CuScAs2S6 shows an ML-estimated smallest direct gap of around 1.6 eV.
Moreover, Y2Al has an ML-estimated transverse sound velocity of 2994 m/s.